Calculated results with some random noise added

At the approximate HSE06 level, the nearest-neighbour pair of one Mg atom in place of a host Hf atom and La at a site normally held by Hf in HfO2 (space group Pca21) shows a ε(-1/-3) above the valence band maximum of 1.88 eV.